Estimated by a model fitted to DFT

- HfZrO4 [Pc], aluminum atom occupying a zirconium site paired with a vacancy on the zirconium site, an ordered alloy: ML-HSE06 binding energy (positive if they attract) (Al_Zr(-1) + v_Zr(-2) → Al_Zr–v_Zr(-3)) 0.64 eV
- cuprite Cu2O, complex of a Ca atom occupying a Cu site and Ga on the Cu site: estimated HSE06 energy lowering upon pairing, Ca_Cu(+1) + Ga_Cu(0) + e⁻ → Ca_Cu–Ga_Cu(0) 0.31 eV
- bixbyite In2O3 [Ia-3], nearest-neighbour configuration of the O interstitial and the Ca_In substitutional defect: ML-predicted HSE06 (remark: shallow levels aren't counted) charge transition level (+2/+1) below the conduction band minimum 2.42 eV
- monoclinic HfO2 [P21/c], complex of interstitial F and an extra, interstitial N atom: estimated HSE06 charge-neutral pair binding energy 2.26 eV
- α-quartz SiO2, nearest-neighbor pair of substitutional tin on the silicon sublattice and a copper atom occupying a silicon site: surrogate HSE06 (remark: shallow levels aren't counted) ε(-2/-3) above the valence band maximum 4.94 eV
- monoclinic ZrO2, Al substituting for Zr paired with the Si-on-Zr substitution at nearest-neighbour distance: estimated HSE06 binding energy (attraction positive) for Al_Zr(-1) + Si_Zr(-2) → Al_Zr–Si_Zr(-3) 0.14 eV
- wurtzite GaN [P63mc], As on the N sublattice and a single Mn interstitial side by side: surrogate HSE06 fixed-charge binding energy (q = +2) 0.35 eV
- HfSiO4 [I41/amd], In on Hf's site next to Lu on Si's site: ML-estimated HSE06 (remark: shallow levels aren't counted) transition level above valence band (+1/0) 0.47 eV
- MgO [Fm-3m], nearest-neighbor pair of zirconium on the magnesium site and a N_O substitution: surrogate HSE06 (remark: shallow levels aren't counted) ε(0/-1) above the valence band maximum 6.29 eV
- wurtzite BeO, Zn on the Be sublattice with Cd at a site normally held by Be as its nearest neighbour: estimated HSE06 (remark: shallow levels aren't counted) transition level above valence band (0/-2) 8.13 eV
- cubic Sc2O3, 1NN complex of one Al atom in place of a host Sc atom with a single Ni interstitial: ML-predicted HSE06 binding energy (positive if they attract) (Al_Sc(0) + Ni_i(+3) → Al_Sc–Ni_i(+3)) 0.76 eV
- beta-Si3N4, nearest-neighbour pair of Zr occupying one Si site and Mn on the Si sublattice: ML-predicted HSE06 (remark: shallow levels aren't counted) location of ε(+1/0) above the valence band edge 1.21 eV
- bulk hexagonal BN, C on the N site paired with Sr substituting for B: ML-HSE06 binding energy (positive if they attract) (between neutral defects) 1.75 eV
- alpha-Al2O3 [R-3c], silver on the aluminum site next to an extra, interstitial hydrogen atom: ML-HSE06 (remark: shallow levels aren't counted) ε(+2/+1) referenced to the valence band edge 0.04 eV
- cubic BAs, Nb in place of one B atom paired with Sc in place of one B atom: surrogate HSE06 pair binding energy for a Fermi level at mid-gap 0.19 eV
- wurtzite AlN, nearest-neighbor pair of interstitial O and a Co interstitial: ML-estimated HSE06 (remark: shallow levels aren't counted) transition level above valence band (+2/+1) 1.31 eV
- C [Fd-3m], Pd_C-F_i complex: surrogate HSE06 E_B (neutral) 3.63 eV
- SiC [F-43m], Zn migration by the vacancy mechanism, 3C, on C's site, paired with a vacancy of C, charge -4: ML-r2SCAN migration barrier 4.82 eV
- zinc-blende InP, Nb_In-H_i complex: ML-predicted HSE06 binding energy evaluated at mid-gap 0.26 eV
- bixbyite yttrium sesquioxide [Ia$\bar{3}$, cubic], vanadium interstitial migration, q = +3: estimated DFT (r2SCAN) migration barrier 1.8 eV
- rutile SnO2, Cd_Sn-Ga_Sn pair: ML-HSE06 E_B (neutral) 0.87 eV
- c-Si, Co_i-F_i pair: surrogate HSE06 fixed-charge binding energy (q = 0) 0.95 eV
- zinc-blende GaP, nearest-neighbor pair of a Zr atom occupying a Ga site and Se at a P site: ML-HSE06 reaction energy gain for Se_P(+1) + Zr_Ga(+1) → Se_P–Zr_Ga(+2) -0.34 eV
- GaSb-I, Be on Ga's site next to interstitial Cu: estimated HSE06 binding energy (positive if they attract) (between neutral defects) 1.12 eV
- cubic CdTe, O substituting for Te with Mo on the Cd sublattice as its nearest neighbour: estimated HSE06 stabilization energy of the pair in Mo_Cd(0) + O_Te(0) → Mo_Cd–O_Te(0) 0.23 eV
- bulk 2H-WS2, Cu_W-Na_W pair: ML-predicted HSE06 binding energy (positive if they attract) (between neutral defects) 1.42 eV
- beta-Ga2O3, nearest-neighbor pair of a Li_i interstitial and a Ti_Ga substitution: ML-HSE06 (remark: shallow levels aren't counted) thermodynamic charge transition level (+2/+1) from the valence band 3.11 eV
- crystalline InGaZnO4, with Ga and Zn ordered in rows, first-neighbour pair formed by a vacancy left by a missing Zn atom and a single Mn atom replacing Ga: ML-predicted HSE06 (remark: shallow levels aren't counted) E(0/-1) − E_VBM 1.08 eV
- hexagonal La2O3, Ti substituting for La and the Be_i defect on neighbouring sites: ML-estimated HSE06 pair binding energy (Ti_La(-1) + Be_i(0) → Ti_La–Be_i(-1)) 0.45 eV
- alpha-quartz GeO2, Ti on Ge's site next to Ti on Ge's site: estimated HSE06 stabilization energy of the pair in Ti_Ge(0) + Ti_Ge(0) → Ti_Ge–Ti_Ge(0) 0.04 eV
- antiferrodistortive SrTiO3, Ge_Sr substitution next to scandium on the titanium site: estimated HSE06 (remark: shallow levels aren't counted) distance of the -1/-3 level below the conduction band 0 eV